Estimates, from a fitted model

For each compound: ML-estimated Debye temperature [kelvin]; ML-estimated ΔH_f [eV/atom]
GaPdDy = 230, -0.92
BaLaCo2Sb6 = 250, -0.61
Fe0.69Ni0.31 = 390, -0.01
Ta2Nb3.6Si0.4 = 290, -0.12
tetragonal PdGd2 (No. 139) = 180, -0.61
Co0.92Ni0.08Si = 600, -0.48
Cu2SrP2 = 340, -0.66
Fe2Ge = 360, -0.08
NaBi4MnO8 = 260, -1.47
SrSiP = 350, -0.82
RhIn8Yb2 = 200, -0.46
Al2Pt3 = 290, -0.94
orthorhombic AgGdBaTe3 (No. 63) = 170, -1.42
Ir2Zn20Mn = 310, -0.16
CoNiVSi = 390, -0.47
Mg4.17Ni9.83P7 = 420, -0.63
ZrSbW = 330, -0.45
HfFe0.03AlNi1.97 = 290, -0.59
Li2Al12P7 = 480, -0.49
Sr2Ho6SiSb2O10 = 330, -3.22
MnFe2Se2O = 240, -0.84
Mo0.55Re0.45 = 380, 0.02
Ta3Se6Cr = 250, -0.91
AgYS2 = 240, -1.57
CuSn3Hf2 = 280, -0.37
orthorhombic Ti0.96Te0.04BrO (No. 59) = 250, -2.43
CoCl = 220, -0.71
Ba0.89Ir3.8Tm0.2P12 = 400, -0.74
AlTiV2C2 = 720, -0.66
Pd4LaGe12 = 240, -0.36
monoclinic BaTl2HfSe4 (No. 15) = 150, -1.29
LuO (lutetium monoxide) = 350, -3.09